Surrogate-model predictions

{"formula": "polar orthorhombic HfO2", "sg": "Pca21", "case": "(Se(O)–Ta(Hf)) defect complex", "xc": "ML-HSE06", "E_bind (Se(O)[0] + Ta(Hf)[-3] → (Se(O)–Ta(Hf))[-3], isolated defects minus complex) [eV]": 1.06}